Estimated by a model fitted to DFT

We ran surrogate r2SCAN+rVV10 on I-42d CuGaTe2(110) on Pnma CaTiO3(100) and found that its work per unit area to separate the interface into two free surfaces is 0.4 J m⁻². When cubic TaC(100) deposited on hexagonal CuS(0001) is calculated with surrogate r2SCAN+rVV10, the work per unit area to separate the interface into two free surfaces is 1.8 J m⁻². When trigonal NiTe2(0001) deposited on fcc Au(111) is calculated with surrogate r2SCAN+rVV10, the work per unit area to separate the interface into two free surfaces is 1.2 J m⁻². We ran surrogate r2SCAN+rVV10 on tetragonal WSi2(101) deposited on CsCl-type LiTl(100) and found that its work per unit area to separate the interface into two free surfaces is 1.8 J m⁻². When Fd-3m YPt2(111) on Pnnm PtGe2(101) is calculated with surrogate r2SCAN+rVV10, the work per unit area to separate the interface into two free surfaces is 2.7 J m⁻². We ran surrogate r2SCAN+rVV10 on tetragonal TiAl(101) deposited on α-Pt2Si(100) and found that its work per unit area to separate the interface into two free surfaces is 3.6 J m⁻². We ran surrogate r2SCAN+rVV10 on Pnma ZrPtGe(100) on Fd-3m ZrW2(100) and found that its work per unit area to separate the interface into two free surfaces is 4.2 J m⁻². We ran surrogate r2SCAN+rVV10 on cubic Na2S(110) deposited on rock-salt NaI(110) and found that its work per unit area to separate the interface into two free surfaces is 0.7 J m⁻².